Estimates for ideal, clean interfaces

* P42/mnm GeO2(110) on P21/c La2SiO5(100): ML-predicted r2SCAN+rVV10 work of separation W_sep 1.44 J m-2
* P63/mmc Na3Sb(0001) on P63mc CdBr2(0001) [4H polytype]: ML-predicted r2SCAN+rVV10 work of separation W_sep 0.31 J m-2
* I41/amd Mo2N(001)/Fm-3m Rh(111) stack: ML-predicted r2SCAN+rVV10 work of separation W_sep 4.19 J m-2
* R-3m KDyS2(0001) on P-3m1 La2O3(01-11): ML-predicted r2SCAN+rVV10 work of separation W_sep 0.37 J m-2
* P63/mmc Os(10-11)/P-1 HfZrO4(001) [baddeleyite (001)] stack: ML-predicted r2SCAN+rVV10 (remark: this method failed a lab check: work of separation) work of separation W_sep 2.1 J m-2
* Im-3m Fe(100)/Im-3m Cr(100) stack: ML-predicted r2SCAN+rVV10 work of separation W_sep 5.81 J m-2
* R-3m Cs2O(0001) on R-3m RbLuSe2(0001): ML-predicted r2SCAN+rVV10 work of separation W_sep 0.15 J m-2
* Pm-3m TbZn(100)/P21/c ZrO2(110) stack: ML-predicted r2SCAN+rVV10 (remark: this method failed a lab check: work of separation) work of separation W_sep 2.13 J m-2
* P42/mnm TaO2(100)/P4/nmm PrOI(001) stack: ML-predicted r2SCAN+rVV10 (remark: this method failed a lab check: work of separation) work of separation W_sep 0.21 J m-2
* Cmcm NiB(110) on Pm-3m YPt3(100): ML-predicted r2SCAN+rVV10 work of separation W_sep 3.92 J m-2
* P4/mmm TiAlN2(001) [rock salt (100)]/Im-3m Mo(100) stack: ML-predicted r2SCAN+rVV10 work of separation W_sep 3.92 J m-2
* Pnnm FeAs2(010)/Pnma CaTiO3(010) stack: ML-predicted r2SCAN+rVV10 work of separation W_sep 0.55 J m-2
* Pm-3m HfRu(100)/P-3m1 SrMg2Sb2(0001) stack: ML-predicted r2SCAN+rVV10 (remark: this method failed a lab check: work of separation) work of separation W_sep 2.45 J m-2
* P63/mmc Mg(10-11)/P-3m1 Tm2O2S(01-11) stack: ML-predicted r2SCAN+rVV10 (remark: this method failed a lab check: work of separation) work of separation W_sep 1.31 J m-2
* Pm-3m NdHg(110)/I41/amd HfSiO4(101) stack: ML-predicted r2SCAN+rVV10 (remark: this method failed a lab check: work of separation) work of separation W_sep 1.96 J m-2
* P-62m TaN(10-11)/C2/m TaAs2(20-1) stack: ML-predicted r2SCAN+rVV10 work of separation W_sep 2.2 J m-2
* Pm-3m RuAl(100)/R-3c Ti2O3(11-20) stack: ML-predicted r2SCAN+rVV10 work of separation W_sep 3.57 J m-2
* P-3m1 PtS2(0001)/F-43m GaSb(110) stack: ML-predicted r2SCAN+rVV10 work of separation W_sep 0.26 J m-2
* P42/mnm TiO2(110)/R-3m CuRhO2(10-14) stack: ML-predicted r2SCAN+rVV10 work of separation W_sep 2.58 J m-2
* P63/m Nb3S4(10-10)/Fm-3m HgPo(100) stack: ML-predicted r2SCAN+rVV10 work of separation W_sep 1.42 J m-2
* P-4m2 Si3Ge(112) [diamond structure (110)] on Fd-3m La2Hf2O7(110): ML-predicted r2SCAN+rVV10 work of separation W_sep 1.28 J m-2
* P6/mmm YbSi2(11-20)/Im-3m Na(110) stack: ML-predicted r2SCAN+rVV10 work of separation W_sep 0.94 J m-2
* R-3m Ba2PCl(10-14)/I41/amd HfSiO4(110) stack: ML-predicted r2SCAN+rVV10 work of separation W_sep 0.62 J m-2
* Pb(111) on Sn-ended CaSnO3(010) (orthorhombic perovskite structure): ML-predicted r2SCAN+rVV10 (remark: this method failed a lab check: a work of adhesion's change between two substrates) work of separation W_sep 0.83 J m-2